Estimated by a model fitted to DFT

Within surrogate r2SCAN+rVV10, the B2 HoMg(100)/fluorite-type PrH2(111) interface is found to have an interfacial work of separation of 1.55 J m-2.